According to an ML model of a dielectric-dependent hybrid + SOC, the NaTaO₃–KTa₀.₅Nb₀.₅O₃ heterointerface, strained to La₀.₅Bi₀.₅Al₀.₇₅Sc₀.₂₅O₃ (001) (remark: this method failed a lab check) has a hole barrier from the first layer into the second layer of -0.24 eV.
According to an ML model of a dielectric-dependent hybrid + SOC, the PbZr₀.₅Ti₀.₅O₃–KNbO₃ heterointerface, strained to PbSn₀.₅Ti₀.₅O₃ (001) (remark: this method failed a lab check) has a hole barrier from the first layer into the second layer of 0.78 eV.
At the ML model of a dielectric-dependent hybrid + SOC level, the Y₀.₅Bi₀.₅InO₃–Ca₀.₅Pb₀.₅Hf₀.₂₅Ge₀.₇₅O₃ heterointerface, strained to Ba₀.₅Pb₀.₅TiO₃ (001) (remark: this method failed a lab check) shows a hole barrier from the first layer into the second layer of 0.05 eV.
At the ML model of a dielectric-dependent hybrid + SOC level, the β-AlGaO₃–β-Al₀.₇₅In₀.₂₅GaO₃ heterointerface, strained to β-Al₁.₂₅Ga₀.₇₅O₃ (001) (remark: this method failed a lab check) shows a hole barrier from the first layer into the second layer of -0.15 eV.
According to an ML model of a dielectric-dependent hybrid + SOC, the Ba₀.₅Sr₀.₅HfO₃–SrSnO₃ heterointerface, strained to LaScO₃ (001) (remark: this method failed a lab check) has a hole barrier from the first layer into the second layer of 0.15 eV.
At the ML model of a dielectric-dependent hybrid + SOC level, β-Al0.75In0.5Ga0.75O3/β-AlIn0.5Ga0.5O3 on β-Al0.25Ga1.75O3(−201) (remark: this method failed a lab check) shows a hole barrier from the first layer into the second layer of 0.07 eV.
According to an ML model of a dielectric-dependent hybrid + SOC, the β-Al₁.₅In₀.₂₅Ga₀.₂₅O₃–β-Al₀.₅In₀.₂₅Ga₁.₂₅O₃ heterointerface, strained to β-Ga₂O₃ (010) (remark: this method failed a lab check) has a hole barrier from the first layer into the second layer of -0.29 eV.
At the ML model of a dielectric-dependent hybrid + SOC level, the β-Al₀.₂₅In₀.₂₅Ga₁.₅O₃–β-Al₁.₅In₀.₅O₃ heterointerface, strained to β-Al₁.₂₅In₀.₂₅Ga₀.₅O₃ (2̄01) (remark: this method failed a lab check) shows a hole barrier from the first layer into the second layer of 0.17 eV.